NbS (space group P4/nmm) by ML-DFT-HSE06 → estimated band gap 0.00 eV
trigonal Be30Zn2GaO33 (space group P3m1, #156) by ML-DFT-r2SCAN → hole mass 8.8 m_e
orthorhombic Ta4V6CoW4 (space group Pmn21, #31) by ML-DFT-r2SCAN → estimated band gap 0.00 eV
a-TaO2.14N0.24/GaSb by ML-r²SCAN with hybrid band edges (remark: a learned potential made the glass; this method failed a lab check) → electron barrier 1.15 eV
tetragonal Mg6Sb2Pd21Rh3 (space group P4/mmm, #123) by ML-DFT (LDA) → energy of formation -0.39 eV/atom
La2Au2As3 (space group C2/m) by ML-DFT-r2SCAN → energy of formation -1.05 eV/atom
orthorhombic Li3BeAlGe2O8 (space group P21212, #18) by ML-DFT-HSE06 → electronic permittivity 2.74
cubic NaBr(100)/InSe(0001) (P63/mmc) interface by ML-r²SCAN+rVV10 with HSE06 band edges → valence offset (film less substrate) -1.23 eV
Si(110) contacted by Sc5Si3, with segregated Bi by ML-r²SCAN with HSE06 band edges (remark: this method failed a lab check) → electron barrier 0.23 eV
monoclinic Sr3P14 (space group P21/c, #14), C replacing P (C_{P}) by ML-DD-RSH-CAM (remark: further charges may be stable) → transition level above valence band (+1/0) 0.75 eV
rhombohedral Sr3V2Pt3O14 (space group R-3, #148) by ML-DFT-r2SCAN → hole mass 3.4 m_e
Pb2BiTe4 (space group R-3m), (10-17) surface by ML-r²SCAN+rVV10 → work function 4.83 eV